ML-r²SCAN+U gives MnSb2O6 [P4_2/mnm, tetragonal] an electron band mass of 0.3 mₑ.
ML-DFT (r2SCAN) predicts that KAc4F13 [I-4] has an electron band mass of 0.6 mₑ.
ML-r²SCAN, without spin-orbit coupling, over all directions gives CaMgO2 [Pmmn, orthorhombic] an electron band mass of 0.5 mₑ.
ML-DFT (r2SCAN) gives Sc2SiO5 [C2/c, monoclinic] an electron band mass of 4 mₑ.
ML-DFT (r2SCAN) predicts that Ta2CrInO8 [Cmmm, orthorhombic] has an electron band mass of 1.3 mₑ.
ML-r²SCAN+rVV10 predicts that MgZn3TeS3 [Pmn21] has an electron band mass of 0.21 mₑ.
ML-r²SCAN+rVV10 gives InScAu2O4 [R-3m, rhombohedral] an electron band mass of 0.5 mₑ.
ML-r²SCAN+rVV10 gives C12H7Br4NO2Cr [P-1, triclinic] an electron band mass of 8 mₑ.